Estimates, from a fitted model

# ML-estimated elastic constant C12 [gigapascals]; ML-estimated ΔH_f [eV/atom]; ML-estimated Debye temperature θ_D [K]; ML-estimated volume per atom [Å³]
cubic ordered Cs0.5Rb0.5Cl (Fm-3m) = 7.1 -2.26 154 37
cubic NiTa3 (Pm-3n) = 118 -0.13 296 16.2
cubic K1.98Li0.02PtBr6 (Fm-3m) = 11.8 -1.16 133 30
Tm0.6Y0.4 = 30.4 -0.09 200 31
Sr4LiPrSi2Ge = 18.8 -0.56 258 29
Ba(HS)2 = 16.6 -1.14 203 21
HfSrNaF7 = 31.7 -3.94 316 14.1
GdAlS3 = 45.7 -1.85 325 20